Output of a DFT surrogate:

ML-r²SCAN run on orthorhombic YTeAl3 in Pnma finished: plasma energy = 3.0 eV
ML-r²SCAN+rVV10 run on a-In14Ge3Te83 (at.%) (remark: a learned potential made the glass) finished: mass density = 5.7 g/cc
ML-HSE run on orthorhombic SnAg2GeS4 in Pmn21 finished: electronic part of the relative permittivity (εel) = 7.2
an ML model of the study of a defect (r²SCAN, against HSE06's band edges) run on tetragonal HfMgN2 in I41/amd, Fe substituting for Hf (remark: further charges may be stable) finished: ΔEf of the defect at midgap under optimal growth conditions for its formation = 2.4 eV
ML-r²SCAN+D3 run on amorphous S22Sb21Se57 (remark: a learned potential made the glass) finished: energy of formation (E_form) = 0.0 eV atom⁻¹
ML-r²SCAN run on monoclinic AuPdBa5 in C2/c, (31-1) face finished: workfunction = 2.3 eV
ML-r²SCAN run on orthorhombic CaSrGe2 in Pmc21, (010) face finished: workfunction = 2.1 eV
ML-r²SCAN run on orthorhombic rubidium permanganate in Pnma, (021) face finished: surface energy γ = 0.2 J m⁻²
ML-r²SCAN with HSE06 band edges run on monoclinic calcium dihydrogen diphosphate in C2/c, Li substituting for Ca (remark: further charges may be stable) finished: (0/1-) defect level above the top of the valence band = 2.5 eV
ML-r²SCAN+rVV10 run on orthorhombic SrO3 in Aea2, (100) face finished: surface energy γ = 0.7 J m⁻²
ML-r²SCAN+rVV10 run on K2AgAuS2 in C2/m, at 300 K finished: κ_lat without phonon-isotope scattering = 1.1 W/mK
ML-r²SCAN+U+rVV10 run on monoclinic WCeSr2BaO8 in P2 finished: me* = 24 m0
ML-r²SCAN+rVV10 run on film of hexagonal ZnO(11-20) on body-centered cubic W(110) (remark: this method failed a lab check) finished: ideal work of separation = 2.7 J m⁻²
ML-r²SCAN+U run on monoclinic V3AlRbO8 in P2 finished: formation enthalpy = -2.6 eV atom⁻¹
ML-r²SCAN+rVV10 run on SrAgCuSe2 in C2/m, (001) surface finished: ionization potential (IP) = 4.7 eV
ML-r²SCAN with HSE06 band edges run on stannite-type InZn2CuSe4, Cr substituting for Zn (remark: further charges may be stable) finished: (1+/0) defect level above the top of the valence band = 0.5 eV